The numbers that follow are not calculations or measurements: all are machine-learned estimates of what the specified method would give. Some random noise has been added.

Within the surrogate HSE06 approximation, the binding energy (neutral defects, energy released on pairing) for a substitutional Sc impurity at the Mo site adjacent to a substitutional H impurity at the S site in 2H-MoS2 (P63/mmc, no. 194) takes the value 1.21 eV.
Note that the surrogate HSE06 pair binding energy for neutral pair from neutral constituents (energy released on pairing) for Be on Si's site next to Bi on C's site in 4H-SiC (P63mc) is 5.1 eV.
As for Si on O's site next to Y on Be's site in wurtzite BeO (P63mc), the E_bind (neutral defects, isolated defects minus complex) with surrogate HSE06 comes out at 4.7 eV.
Question: For tin substituting for Mo immediately neighbouring a single hydrogen atom replacing Se in molybdenum diselenide monolayer, what is the pair binding energy (energy of the isolated neutral defects minus that of the neutral pair) in surrogate HSE06? Answer: 1.6 eV.
For the ruthenium-tin pair (Ru_i–Sn_Ga) in GaAs, the E_bind (energy released on pairing) for neutral defects at the surrogate HSE06 level of theory is 0.0 eV.
For Sb on B's site next to interstitial Hf in cubic BAs (F-43m), we find the surrogate HSE06 E$_b$ for neutral defects (positive means attraction) to be -0.57 eV.
The table lists the surrogate HSE06 binding energy for neutral defects (positive if bound) for a nearest-neighbor Mg(Sn)–S(O) pair in cassiterite (stannic oxide) as 1.00 eV.
Result for a vacancy–C defect pair (V_O–C_O) in rutile stannic oxide (P4₂/mnm), surrogate HSE06 level, pair binding energy for neutral defects (> 0 is attractive): 1.5 eV.
For the pairwise binding energy for a pair of adjacent defects in molybdenum disulfide monolayer comprising an adsorbed ruthenium atom and the tungsten-on-Mo substitution (remark: all defects neutral), the surrogate HSE06 value is 1.2 eV.
The surrogate HSE06 functional places the binding energy (positive if they attract) (between neutral defects) for a Li–Mo defect pair (Li_i–Mo_Ga) in zinc-blende gallium(III) phosphide at 0.53 eV.
The surrogate HSE06 number for the pairing energy for neutral defects (> 0 is attractive) of substitutional C on the O site paired with an interstitial Mo atom (C_{O}–Mo_{i}) in antiferrodistortive strontium titanium oxide is about 4.3 eV.
If surrogate HSE06 is used for the nearest-neighbour pair of the Se monovacancy and one beryllium atom in place of a host W atom in tungsten diselenide monolayer, the resulting defect-pair binding energy (all species neutral, positive for attraction) is 1.64 eV.
For the binding energy (positive if they attract) (between neutral defects) for a Li–Pt defect pair (Li_Hf–Pt_Hf) in Hf1 O4 Zr1 (No. 7, alloy with ordered site occupancy), the surrogate HSE06 value is 1.37 eV.
We consider a nearest-neighbor Ti_{i}–Si_{O} pair in ZnGaInO4 (P2/m, alloy with ordered site occupancy), for which the surrogate HSE06 E_b for neutral pair from neutral constituents (energy cost of separating the pair) is 2.5 eV.
The short answer is that the surrogate HSE06 pair binding energy (positive = bound) for neutral defects for a defect pair of an interstitial niobium atom and an aluminum-site vacancy in zinc blende aluminum arsenide is 4.8 eV.
